Within ML-DFT (r2SCAN), Ca2Nb6As in C2/m is found to have a R(550 nm) of 54 %.
CoNb3Ni2 in Fmm2 was studied in ML-DFT (r2SCAN), where its R(550 nm) equals 60 %.